Estimates, from a fitted model

Each compound, then its ML-estimated hardness [HV]
YMo8O23 is 604
ZrTa2Pd3NiSb4 is 577
HfBaTaNdVC5 is 1388
Sr8Ga18.29Si27Ge0.71 (Pm-3n) is 598
MgBi is 104
Pt0.23Rh0.77 is 101
Ba4MgRe2O12 is 759
SiNbRuTiVC5 is 1605
LiB2 is 1321
C2H6Mg is 217
Ir2Si0.4Ge0.6 is 960
Pd2.8Au0.2Pb is 261
FeSbRuZn is 487
HfNbTaVZr is 399
V2.68Co0.32Si is 1237
VCr2Cu14S12 is 262
LaH2PI4O15 is 287
SiBSe is 742
MgZnTe2 (No. 160) is 122
Mn3GeN3 is 967
Hf2.72Ni2Sn0.28 is 1011
Ti5C4 is 1769
TbAgSb is 250
EuGa4Ir2 is 563
Cr0.05Mo0.95WC2 is 2192
NdAl2Ga2 is 365
Ti0.5V0.5C is 3349
CeMn4Ge2 is 591
Ca0.6Er3.4Bi3 is 237
Mn2.15Ir2Au3B2 is 498
SrMg2As2 is 427
Co1.4Cr0.6FeGe is 635